A fitted model's guesses (not simulated directly).

cubic Be4SeS3 (P-43m, #215) | ML-r2SCAN | static dielectric constant ε_0 7.3
Nd4S3I4Br2 (Fdd2) | ML-r2SCAN and r2SCAN+rVV10 | static dielectric constant ε_0 11.1
trigonal TiInO4 (P-3m1, #164) | ML-r2SCAN+U | static dielectric constant ε_0 11.2
monoclinic CrAg3F6 (P2_1/c, #14) | ML-r2SCAN+U and HSE06 | static dielectric constant ε_0 8.0
NaLaW2O8 (I-4) | ML-r2SCAN | static dielectric constant ε_0 11.7
monoclinic GaCs3Te3 (C2/m, #12) | ML-r2SCAN and r2SCAN+rVV10 | static dielectric constant ε_0 7.8
monoclinic Ra3SO6 (P2_1/c, #14) | ML-r2SCAN | static dielectric constant ε_0 20.1
orthorhombic PdCs2As2S6 (Pmn2_1, #31) | ML-r2SCAN+rVV10 and HSE06 | static dielectric constant ε_0 7.6
monoclinic Co2AmYCa2O8 (Cc, #9) | ML-r2SCAN+U | static dielectric constant ε_0 21.2
monoclinic LiH3P2O7 (C2/m, #12) | ML-r2SCAN | static dielectric constant ε_0 5.07
Ca2YCoO5 (P21/c) | ML-r2SCAN+U and HSE06 | static dielectric constant ε_0 19.3
monoclinic SnH5C2AsS3 (Cc, #9) | ML-r2SCAN and r2SCAN+rVV10 | static dielectric constant ε_0 6.7